{"formula": "TaPt2 on diamond(111)", "xc": "ML-r2SCAN meta-GGA", "interfacial energy γ [J/m2]": 3.83}
{"formula": "NbAu₂/SiGe(110) interface", "xc": "ML-r2SCAN meta-GGA", "interfacial energy γ [J/m2]": 0.97}